ML-DD-RSH-CAM with spin-orbit coupling predicts that Mg$_{12}$Mn$_3$BeS$_{16}$ (#121) has a predicted band-gap energy of 4.9 eV.
ML-r2SCAN+rVV10 gives KTlGa$_2$Te$_3$ (#12) a compression modulus of 25 GPa.
ML-r2SCAN+rVV10 with HSE06 band edges predicts that ZrSe$_2$ monolayer/Ti(10$\bar{1}$1) (remark: this method failed a lab check) has an n-type barrier height of 0.4 eV.
ML-DFT (r2SCAN) gives NdPt2Ga (Fm-3m) an electron-phonon resistivity at 300 K of 60 μΩ cm.
ML-r2SCAN+rVV10 gives the (010) surface of BaMnSc2S5 (Amm2) an ionization potential (IP) of 5.4 eV.
ML-DFT (PBEsol) predicts that Sr$_{26}$O$_{25}$ (#47) has a predicted band-gap energy of 0.0 eV.
ML-r2SCANh predicts that Zn$_8$Al$_{15}$MoO$_{32}$ (#166) has a predicted band-gap energy of 3.2 eV.
ML-DFT (r2SCAN) gives CeNi2Zn3 (P6/mmm) a Drude plasma frequency of 3.8 eV.